Compound	Symmetry	Theory	Remark	Result
FeScTaO<sub>5</sub>	Cmc2<sub>1</sub>, No. 36	ML-r2SCAN	-	electron effective mass m* 2.59 m_0
Li<sub>2</sub>ThPd<sub>5</sub>	I4/mmm, No. 139	ML-r2SCAN	-	estimated energy gap 0.00 eV
tetragonal AgInS<sub>2</sub>(110)/dolomite-type SrMgC<sub>2</sub>O<sub>6</sub>(10-11) junction	-	ML-r2SCAN+rVV10 with HSE06 band edges	-	valence band step from SrMgC<sub>2</sub>O<sub>6</sub> to AgInS<sub>2</sub> 2.37 eV
Ir<sub>2</sub>CoAl	P4/mmm, No. 123	ML-r2SCAN	-	estimated energy gap 0.00 eV
Mg(0001)/single-layer PtS<sub>2</sub> junction	-	ML-r2SCAN+rVV10	-	W<sub>ad</sub> (unrelaxed) 2.00 J/m^2
amorphous Ta<sub>2</sub>O<sub>5</sub>-SiO<sub>2</sub> (molar ratio 70.9:29.1)	-	ML-r2SCAN with HSE06's shift	a learned potential made the glass; this method failed a lab check	estimated Tauc gap 4.79 eV
VAu<sub>4</sub>	I4/m, No. 87	ML-r2SCAN	-	bulk modulus B 149 GPa
CaSm<sub>2</sub>C (10-10)	P-3m1, No. 164	ML-r2SCAN	-	vacuum work function 2.71 eV
Hf<sub>5</sub>In<sub>2</sub>	C2/m, No. 12	ML-r2SCAN	-	modulus of rigidity 51 GPa
amorphous As<sub>66</sub>Se<sub>18</sub>Ge<sub>8</sub>Te<sub>8</sub>	-	an ML model of a learned potential	-	mass per unit volume 4.62 g/cm^3
Ag<sub>6</sub>Se<sub>2</sub>S	P4<sub>2</sub>/mnm, No. 136	ML-r2SCAN	-	modulus of rigidity 9.5 GPa
a-SiO<sub>2</sub>/a-HfO<sub>2</sub> heterostructure with a ternary oxide interlayer of 75 cation% Ga and 25 cation% Mo	-	ML-r2SCAN	a learned potential made the glass; this method failed a lab check; the HfO2 is largely crystalline	V<sub>t</sub> shift 0.092 V